Estimates, from a fitted model

For each compound: ML-estimated bulk modulus [GPa]; ML-estimated average atomic volume [Å³]; ML-estimated thermal conductivity [W/(m K)]
Er3.8Lu0.2P6O21 | 90 13.05 3.33
NdCd7S12 | 61 22.7 1.09
LiO2Pr | 110 12.90 2.38
ordered TmTe2.5S6.5 | 25 25.3 1.06
BaIn2C2 | 71 20.5 7.5
Mg2SiSe4 | 51 23.2 1.66
rhombohedral VNaCl6 (R-3) | 14 24.4 1.07
Ag2MgHf | 100 18.42 34.5
MgVTiC | 130 13.72 27.8
Ni0.3Co0.7S2 | 100 14.72 6.4
cubic Co9O8 (Fm-3m) | 180 9.63 12.3
Co4Si2O9H2 | 100 10.50 3.50
RbSe4 | 12 31.7 0.67
La3Co0.05Ni3.95Si4 | 110 18.54 8.4
LiZn2CdF7 (Fd-3m) | 80 11.72 1.91
Ir4LaP12 | 180 15.89 7.9
KH2Ge12B3O30 | 80 11.76 2.56
ErMn0.96Cd0.04O4 | 140 12.37 3.52
AuEr4 | 60 27.2 3.83
Tl1.95Na0.05O3 | 140 14.64 2.87
CrPrSb3 | 80 24.5 8.2
KLiO (P4/nmm) | 40 14.76 3.19
AlLaSe2S | 59 24.4 1.05
H4MgF3N | 33 8.43 3.45